Machine-learning estimates, not calculations

Formula & Space group & Case & Functional & Migration barrier [eV] \\
\hline
SiC & F-43m & diffusion of the Nb_C-V_C complex, 3C, q = +4 & surrogate r²SCAN & 5.71 \\